V₃Co₃Cu₉MoO₃₂ (P-1) by ML-r²SCAN => cohesive energy Ec including the spin-orbit interaction 4.5 eV per atom
NiPt7Zn4 (P-1) by ML-r²SCAN => cohesive energy Ec including the spin-orbit interaction 4.3 eV per atom